Surrogate-model predictions

With ML-HSE06, we obtain for interstitial W diffusion in GaP (F-43m) (zinc-blende, charge +3) a migration enthalpy of 1.77 eV.